| Compound | Method | Remark | Estimated Tauc gap [eV] |
|---|---|---|---|
| amorphous Fe75Y25 oxide | ML-r2SCAN with HSE06's shift | a learned potential made the glass; this method failed a lab check | 3.99 |
| amorphous Sn69Co16Al15 oxide | ML-r2SCAN with HSE06's shift | a learned potential made the glass; this method failed a lab check | 2.59 |
| amorphous Y53Ta38Si9 oxide | ML-r2SCAN with HSE06's shift | a learned potential made the glass; this method failed a lab check | 5.08 |
| a-(GeO2)0.591(TiO2)0.333(Ta2O5)0.043(La2O3)0.032 | ML-r2SCAN with HSE06's shift | a learned potential made the glass; this method failed a lab check | 4.60 |
| a-(HfO2)0.701(Ta2O5)0.221(Y2O3)0.078 | ML-r2SCAN with HSE06's shift | a learned potential made the glass; this method failed a lab check | 4.95 |
| a-(Al2O3)0.346(SrO)0.529(Sc2O3)0.125 | ML-r2SCAN with HSE06's shift | a learned potential made the glass; this method failed a lab check | 5.37 |
| a-(Ta2O5)0.322(TiO2)0.63(In2O3)0.048 | ML-r2SCAN with HSE06's shift | a learned potential made the glass; this method failed a lab check | 4.22 |
| amorphous As60Ga26W14 oxide | ML-r2SCAN with HSE06's shift | a learned potential made the glass; this method failed a lab check | 4.35 |
| a-Nb0.39Zr0.35Sn0.26O0.878N0.878 | ML-r2SCAN with HSE06's shift | a learned potential made the glass; this method failed a lab check | 2.72 |
| a-(Ta2O5)0.574(Al2O3)0.165(HfO2)0.261 | ML-r2SCAN with HSE06's shift | a learned potential made the glass; this method failed a lab check | 4.79 |
| amorphous Sb53Ge13Se34 | ML-r2SCAN with HSE06's shift | a learned potential made the glass; this method failed a lab check | 0.41 |
| a-(SiO2)0.788(Na2O)0.109(B2O3)0.061(P2O5)0.042 | ML-r2SCAN with HSE06's shift | a learned potential made the glass; this method failed a lab check | 6.96 |
| amorphous Mo oxynitride with 5% N | ML-r2SCAN with HSE06's shift | a learned potential made the glass; this method failed a lab check | 3.72 |
| amorphous Sn58Si26Zn16 oxide | ML-r2SCAN with HSE06's shift | a learned potential made the glass; this method failed a lab check | 2.86 |
| a-(In2O3)0.72(Nb2O5)0.28 | ML-r2SCAN with HSE06's shift | a learned potential made the glass; this method failed a lab check | 3.35 |
| a-Si0.48Sr0.46Y0.06O0.954N0.371 | ML-r2SCAN with HSE06's shift | a learned potential made the glass; this method failed a lab check | 4.42 |